{"compound": "B2 S4 Sr1", "space_group": "Cc", "method": "ML-GW (G₀W₀@r2SCAN)", "predicted band gap [eV]": 4.60}
{"compound": "RbCeSe2", "space_group": "R-3m", "method": "ML-DFT-HSE06", "predicted band gap [eV]": 3.04}
{"compound": "B5 Ba10 Cu1 N12", "space_group": "P4/mmm", "method": "ML-DFT-HSE06", "predicted band gap [eV]": 1.86}
{"compound": "La2ZnSnO6 (lanthanum zinc tin oxide)", "space_group": "R-3", "method": "ML-PBE0", "predicted band gap [eV]": 5.66}